Zr5Re6Ga (Immm)
functional: ML-r²SCAN
E_coh per atom: 6.74 eV/atom